ML estimates:

[ML-r2SCAN+rVV10] R-3m PdCoO2(01-12) on P63/mmc Cr2AlC(10-10) (remark: this method failed a lab check): W_sep = 2.0 J/m²